Neural-network predictions for materials that may not exist

ML-r2SCAN+rVV10 gives one germanium and one thallium atom with their lattice sites swapped in TlLaGeS4 [P21/m, No. 11] (charge: 0) a total energy change on exchanging the positions of two nearby atoms of 2.50 eV.
ML-r2SCAN+rVV10 gives Ba(110) on Si3N4(10−10) (α-silicon nitride structure) (remark: this method failed a lab check) a W_sep of 2.35 J m-2.
ML-r2SCAN with HSE06's shift gives amorphous B83Sr17 oxide (remark: a learned potential made the glass; this method failed a lab check) a predicted Tauc bandgap Eg of 7.09 eV.
ML-r2SCAN meta-GGA predicts that manganese diselenide [Fd-3m, No. 227] has a Drude plasma frequency of 1.10 eV.
ML-r2SCAN meta-GGA gives Ag2MgSnSe4 [Pc, No. 7] a conduction-band effective mass of 0.137 mₑ.
ML-r2SCAN+rVV10 gives K2HfCl6 [Fm-3m] (remark: without LO-TO splitting) an ω_max(Γ) of 328 cm-1.
ML-r2SCAN+rVV10 gives monolayer BiOI on Ca2N a work of adhesion W_adh for rigid separation of 1.36 J m-2.
an ML model of a dielectric-dependent hybrid + SOC gives β-Al0.5In0.25Ga1.25O3/β-Al0.75Ga1.25O3 on β-Al0.5Ga1.5O3(010) (remark: this method failed a lab check) a conduction band discontinuity ΔEc (positive if higher in β-Al0.75Ga1.25O3) of 0.60 eV.
ML-r2SCAN meta-GGA gives the amorphous HfSiO4–largely disordered Lu3Nb interface, with 7 interfacial O atoms per nm² (remark: a learned potential made the glass; this method failed a lab check) an effective workfunction Φ_eff of 3.58 eV.
ML-r2SCAN+rVV10 gives Na(110)/rock salt-type HfC(001) (remark: this method failed a lab check) a W_sep of 0.93 J m-2.
ML-r2SCAN meta-GGA gives Mn4W3 [I4/mmm] a modulus of rigidity of 96 GPa.
ML-HSE06 + SOC gives ZnSe/GaAs0.375Sb0.625 on GaAs(110) (remark: this method failed a lab check) a conduction band discontinuity ΔEc (positive if higher in GaAs0.375Sb0.625) of -0.03 eV.